Compound	Symmetry	Case	Method	Remark	Result
triclinic Sc2Se3	P-1	neutral Se vacancy (V_Se), Se-rich	ML-r2SCAN	-	ΔM_net 0.00 μ_B
monoclinic K5LiPrH9	C2/m	-	ML-r2SCAN with spin–orbit coupling	-	α (VB spin splitting) 0.0000 eV Å
monoclinic C9H14O2	P21	-	ML-r2SCAN	-	r2SCAN band gap without spin-orbit coupling 4.53 eV
monoclinic Ba4Pd2Ag5	P2/m	-	ML-r2SCAN	-	reflectance at the dip minimum 40.3 %
monoclinic AlIn2Ag2Te4Se	C2	-	ML-r2SCAN and r2SCAN+rVV10	-	highest infrared-active longitudinal optical mode frequency 349 cm-1
MgNiBr4	R-3m	-	ML-r2SCAN+U+rVV10	-	E(VB) − E(VB−1) in the spin channel of the valence-band maximum 0.003 eV
monoclinic C16H16CdO10Se	C2	-	ML-r2SCAN+rVV10	-	elastic stiffness constant C12 13 GPa
orthorhombic BaTi3Nb4O17	Cmcm	-	ML-HSE06	-	Δn 0.084
monoclinic NaSr2AlBr6	P2/m	-	ML-r2SCAN+U+rVV10	-	Young's modulus 24.9 GPa
LiMgPO4	Pnma	(010) surface	ML-r2SCAN	-	height of occupied surface states above the valence-band maximum (VBM) 0.61 eV
monoclinic LiPSe3	C2/m	-	ML-r2SCAN+rVV10	-	crystal density 3.85 g/cm^3
hexagonal LaYPt4Al2	P-6m2	-	ML-r2SCAN	-	ε2 at 0.5 eV excluding the intraband (Drude) term 78
cubic ZrMo2(100) deposited on hexagonal AlN(10-10)	-	-	ML-r2SCAN+rVV10	-	interface dipole (ID) -0.08 eV
orthorhombic Ca4MgZn3	Pmm2	-	ML-r2SCAN	probably metallic, and in good metals electrons carry most of the heat	minimal lattice thermal conductivity (k_min) 0.514 W/mK
orthorhombic LiMgCoO3	Imm2	-	ML-r2SCAN	-	me* (DOS) 2.9 mₑ
glaserite-type K3TmV2O8	-	-	ML-r2SCAN	-	absolute infrared intensity of the most intense band 6020 km/mol